Surrogate-model predictions

crystal & symmetry & system & method & result \\
\hline
CuAu-type In$_{0.5}$Ga$_{0.5}$As & - & Na$_{Ga}$–Li$_{i}$ pair, an ordered alloy & ML-estimated DFT-HSE06 & binding energy (positive if they attract) (Na_Ga(-2) + Li_i(+1) → Na_Ga–Li_i(-1)) 0.8 eV \\
orthorhombic disilicon dinitride oxide & Cmc2$_1$ & Cl$_{O}$–F$_{N}$ pair & ML-estimated DFT-HSE06 & binding energy (positive if they attract) (Cl_O(+1) + F_N(0) → Cl_O–F_N(+1)) 0.8 eV \\
tungstenite (tungsten disulphide) & P6$_3$/mmc & Ga$_{W}$–Ta$_{W}$ pair & ML-predicted DFT-HSE06 & binding energy (positive if they attract) (Ga_W(-1) + Ta_W(-1) → Ga_W–Ta_W(-2)) -0.51 eV \\
rhombohedral LaAlO3 & R-3c & P on La's site next to Re on Al's site & estimated DFT-HSE06 & binding energy (positive if they attract) (P_La(-2) + Re_Al(0) → P_La–Re_Al(-2)) 1.56 eV \\